A fitted model's guesses for real and hypothetical materials

1. Ba2RhAg4Sb3 in P-4m2: ML-r²SCAN plasma frequency 3.19 eV
2. IrCo3Y2P4 in P-4m2: ML-r²SCAN plasma frequency 3.35 eV
3. Mn4Cu2Ca3 in C2/m: ML-r²SCAN plasma frequency 2.26 eV
4. ScYAs2 in P4/mmm: ML-r²SCAN plasma frequency 2.07 eV
5. Cu7Mn4Sr3Se13 in I-42m: ML-r²SCAN plasma frequency 1.43 eV
6. AgBiRuO4 in Pm: ML-r2SCAN+rVV10 plasma frequency 1.18 eV
7. BaMgGaAl2 in Imm2: ML-r²SCAN plasma frequency 3.84 eV
8. Yb4Ta2In16Fe3Co5 in P4/mmm: ML-r²SCAN plasma frequency 1.85 eV
9. VTaCu2Cl4 in P-6m2: ML-r²SCAN plasma frequency 1.47 eV
10. In2Pt5Mn in I4/mmm: ML-r²SCAN plasma frequency 3.96 eV
11. Rh2Zn3In2 in P63/mmc: ML-r²SCAN plasma frequency 5.42 eV
12. CdInIrO6 in P4mm: ML-r²SCAN plasma frequency 0.68 eV
13. HgPd4N in C2/c: ML-r²SCAN plasma frequency 3.37 eV
14. AgScCa in Pbcn: ML-r2SCAN, from the Fermi surface mean free-carrier plasma frequency ω_pl 2.17 eV
15. Mg12GaGeB4Ru in P3m1: ML-r²SCAN plasma frequency 3.68 eV
16. NiMn3 in P2_1/c: ML-r²SCAN plasma frequency 2.59 eV